# Surrogate-model predictions for known or invented materials

Calculations on bromine substituting for sulfur (Br(S)) in In2GeS4 (P63/mmc, No. 194) with ML-DFT-HSE06 (remark: further charges may be stable) yield a transition level above valence band (+1/0) of 1.1 eV.

Calculations on chlorine substituting for oxygen (Cl(O)) in Sr2InNbO6 (P21/c, No. 14) with ML-DFT-HSE06 (remark: further charges may be stable) yield a transition level above valence band (+1/0) of 4.3 eV.

Calculations on chlorine substituting for oxygen (Cl(O)) in potassium pertechnetate (KTcO4) (I41/a, No. 88) with ML-r2SCAN with HSE06 band edges (remark: further charges may be stable) yield a transition level above valence band (+1/0) of 2.8 eV.

With ML-r2SCAN with HSE06 band edges, we obtain for a sulfur antisite on the magnesium site (S(Mg)) in magnesium sulphide (MgS) (F-43m, No. 216) (remark: further charges may be stable) a transition level above valence band (+1/0) of 1.3 eV.

Calculations on B on Si's site in Si3N4 (Fd-3m) with ML-DFT-HSE06 (remark: further charges may be stable) yield a transition level above valence band (+1/0) of 0.4 eV.

With ML-DD-RSH-CAM, we obtain for a tellurium antisite on the tantalum site (Te(Ta)) in Ta2Te2O11 (C2/c, No. 15) (remark: further charges may be stable) a transition level above valence band (+1/0) of 3.8 eV.

With ML-DFT-HSE06, we obtain for interstitial gallium (Ga(i)) in ordered In0.5Ga0.5Sb (P-4m2, No. 115) (remark: further charges may be stable) a transition level above valence band (+1/0) of 0.4 eV.

Calculations on plutonium substituting for cobalt (Pu(Co)) in cobalt thiogallate (CoGa2S4) (I-42m, No. 121) with ML-DFT-HSE06 (remark: further charges may be stable) yield a transition level above valence band (+1/0) of 1.9 eV.

With ML-DFT-HSE06, we obtain for selenium substituting for oxygen (Se(O)) in Ba4AgAuO6 (Cmcm, No. 63) (remark: further charges may be stable) a transition level above valence band (+1/0) of 0.5 eV.

With ML-DFT-HSE06, we obtain for interstitial zirconium (Zr(i)) in Na2ZrTeO6 (R3, No. 146) (remark: further charges may be stable) a transition level above valence band (+1/0) of 3.7 eV.

With ML-DFT-HSE06, we obtain for La on Ca's site in CaTa2O6 (C2/m) (remark: further charges may be stable) a transition level above valence band (+1/0) of 5.2 eV.

Calculations on silicon substituting for aluminum (Si(Al)) in Ba2CaAl2As4 (C2/m, No. 12) with ML-r2SCAN+rVV10 with HSE06 band edges (remark: further charges may be stable) yield a transition level above valence band (+1/0) of 0.8 eV.

With ML-r2SCAN with HSE06 band edges, we obtain for fluorine substituting for sulfur (F(S)) in ordered GeTe0.5S0.5 (Pmc21, No. 26) (remark: further charges may be stable) a transition level above valence band (+1/0) of 0.5 eV.

Calculations on F on O's site in Zn2BeO3 (Imm2) with ML-r2SCAN with HSE06 band edges (remark: further charges may be stable) yield a transition level above valence band (+1/0) of 3.5 eV.

With ML-DD-RSH-CAM, we obtain for a zinc antisite on the arsenic site (Zn(As)) in Al2Zn6In4Ge3As20 (P-1, No. 2) (remark: further charges may be stable) a transition level above valence band (+1/0) of 0.6 eV.

With ML-DFT-HSE06, we obtain for selenium substituting for nitrogen (Se(N)) in ZnGa3ON3 (P1, No. 1) (remark: further charges may be stable) a transition level above valence band (+1/0) of 2.6 eV.